Formula  Symmetry  Case  Theory  Remark  Result
GaAs/In$_{0.8125}$Ga$_{0.1875}$As interface on GaAs(001)  -  -  ML-HSE06 + SOC  this method failed a lab check  valence band discontinuity ΔE$_v$ (positive if higher in the first layer) -0.29 eV
Hf$_2$FeCo  P4/mmm, #123  -  ML-DFT-r2SCAN  -  plasma frequency ω$_p$ 4.51 eV
Ac$_2$CP  R3m, #160  -  ML-DFT-r2SCAN  -  predicted E$_{gap}$ 0.00 eV
amorphous Y-Hf-O (cation ratio Y:Hf = 59:41)  -  -  ML-r2SCAN with HSE06's shift  a learned potential made the glass; this method failed a lab check  predicted optical band gap (Tauc) 5.46 eV
Sr$_3$Si$_2$Te$_4$Pt$_3$  P2/m, #10  -  ML-DFT-r2SCAN  -  G 23.4 GPa
LaAl2Ni3  Cmmm  (010) surface  ML-DFT-r2SCAN  -  r²SCAN ΔE$_{ads}$(H) -0.83 eV
Tl4GeI6  P4/mnc  neutral Tl vacancy, Tl-rich  ML-r2SCAN+rVV10  -  formation energy E$_f$ 1.74 eV
Cr$_{13}$Si$_2$  P-1, #2  (1 0 1) slab  ML-DFT-r2SCAN  -  vacuum work function 4.02 eV
GaAs0.875Sb0.125/In0.4375Ga0.5625As0.25Sb0.75 on In0.25Ga0.75Sb(001)  -  -  ML-HSE06 + SOC  this method failed a lab check  conduction band discontinuity ΔE$_c$ (positive if higher in the second layer) 0.43 eV
YTeAs(100) (F-43m) covered by TaB(010) (Cmcm)  -  -  ML-r2SCAN+rVV10 with HSE06 band edges  this method failed a lab check  electron Schottky barrier 0.17 eV
amorphous (Si$_{0.71}$Hf$_{0.22}$Zr$_{0.07}$)O$_2$  -  -  ML-r2SCAN+rVV10  a learned potential made the glass  Young's modulus 73 GPa
a-Si$_{0.9}$Mg$_{0.1}$O$_{1.9}$ gate dielectric on Ge  -  -  ML-r2SCAN with hybrid band edges  a learned potential made the glass; this method failed a lab check  conduction-edge offset (insulator relative to the semiconductor) 4.27 eV
amorphous Zn53Sn37W10 oxide  -  -  ML-r2SCAN+rVV10  a learned potential made the glass  Young's modulus 103 GPa
Y11Zn3Pt2Rh  R3m  -  ML-DFT-r2SCAN  -  ΔE$_f$ -0.58 eV per atom
CuAmOSe  P4/nmm, #129  -  ML-DFT-r2SCAN  -  ΔE$_f$ -1.88 eV per atom
amorphous nickel-yttrium-titanium (68 at.% Ni, 29 at.% Y and 3 at.% Ti)  -  -  ML-DFT-r2SCAN  a learned potential made the glass  mass density 7.06 g/cc